These calculated values have been blurred a little, so none is exact

Formula & Case & Method & (+/0) CTL above the VBM [eV] \\
\hline
baddeleyite-type hafnium oxide & copper in an interstitial position paired with magnesium substituting for hafnium & approximate HSE & 0.99 \\